Estimates, from a fitted model

Table. ML-estimated melting temperature T_m [K].
F3I: 350
indium(III) chloride: 680
Mn5Sn3: 1200
LaRb: 780
MnFe2F8: 980
NaAg2AlF6: 950
MgP: 1500
Ce3In7: 1500
K2LaI5: 820
hexagonal Zr0.8Pd0.2Br3.1 [#193]: 680
YHfCl4: 1000
Co6Sr: 1500
Rb2C3SeN4: 420
monoclinic Cu3H4 [#12]: 650
CdI4Br2: 430
hexagonal Cd0.5Zn0.8S0.5Se0.2 [#186]: 1300